Surrogate-model predictions

With ML-HSE06, we obtain for a complex of Te occupying one Si site and Ag substituting for Si at nearest-neighbour separation in diamond cubic Si (space group Fd-3m) (remark: shallow levels aren't counted) a +2/+1 level, VBM-referenced of 0.03 eV.
Calculations on the Ca-on-Ga substitution directly beside the P-on-O substitution in β-Ga2O3 with ML-predicted HSE06 (remark: shallow levels aren't counted) yield a -1/-2 level relative to the VBM of 3.26 eV.
Calculations on Sr on the In site beside As on the In site in zinc-blende InP with ML-predicted HSE06 (remark: shallow levels aren't counted) yield a +1/0 level, VBM-referenced of 0.9 eV.
With ML-HSE06, we obtain for arsenic replacing a hafnium atom next to fluorine substituting for oxygen in monoclinic HfO2 (remark: shallow levels aren't counted) an energy of the +2/0 transition above the valence band top of 3.01 eV.
With estimated HSE06, we obtain for the first-neighbour pair formed by In substituting for Ga and Br occupying one P site in zinc-blende GaP (space group F-43m) (remark: shallow levels aren't counted) a transition level above valence band (+1/0) of 1.55 eV.
With ML-HSE06, we obtain for a Ga atom occupying an Al site next to interstitial O in wurtzite AlN (remark: shallow levels aren't counted) a ε(0/-2) referenced to the valence band edge of 3.08 eV.
With ML-estimated HSE06, we obtain for O on N's site next to interstitial N in β-Si3N4 (space group P63/m) (remark: shallow levels aren't counted) a +2/+1 level relative to the VBM of 0.02 eV.
With ML-estimated HSE06, we obtain for interstitial Fe and the Ta-on-Ga substitution side by side in wurtzite GaN (remark: shallow levels aren't counted) a transition level above valence band (+3/+2) of 1.47 eV.
With ML-HSE06, we obtain for a single Cu atom replacing Hf and an empty Hf lattice site on neighbouring sites in HfZrO4 (space group Pc) (an ordered alloy) (remark: shallow levels aren't counted) a position of the 0/-1 level above the VBM of 0.94 eV.
With ML-predicted DFT-HSE06, we obtain for a pair made of vanadium at an interstitial site and an oxygen-on-aluminum antisite defect in alpha-alumina (space group R-3c) (remark: shallow levels aren't counted) a transition level above valence band (+2/+1) of 2.81 eV.
With estimated HSE06, we obtain for the C_O-Li_i pair in bixbyite In2O3 (remark: shallow levels aren't counted) a ε(+1/0) referenced to the valence band edge of 2.56 eV.
Calculations on the Ni-on-Si substitution adjacent to P substituting for N in sinoite (Si2N2O) with estimated HSE06 (remark: shallow levels aren't counted) yield a transition level for -2/-3 relative to the VBM of 6.22 eV.
With surrogate HSE06, we obtain for a complex of As replacing an O atom and interstitial C in bixbyite Y2O3 (remark: shallow levels aren't counted) a thermodynamic 0/-1 level above the valence band of 3.36 eV.
Calculations on a S_Ge substitution beside B in place of one Si atom in zinc-blende SiGe (space group F-43m) (an ordered alloy) with ML-predicted HSE06 (remark: shallow levels aren't counted) yield a transition level above valence band (0/-1) of 1.04 eV.
Calculations on F on O's site next to interstitial Fe in quartz (SiO2) (space group P3221) with surrogate HSE06 (remark: shallow levels aren't counted) yield a thermodynamic +2/+1 level above the valence band of 2.16 eV.
Calculations on a complex of a P_C substitution and Pd on the C site in diamond with estimated HSE06 (remark: shallow levels aren't counted) yield a ε(+1/0) referenced to the valence band edge of 1.47 eV.